Surrogate-model predictions

Calculations on a film of Ti₅Se₄ (110) [I4/m] on SrTiN₂ (001) [P4/nmm] with ML-predicted r2SCAN+rVV10 (remark: this method failed a lab check: work of separation) yield a separation work of 0.6 J/m2.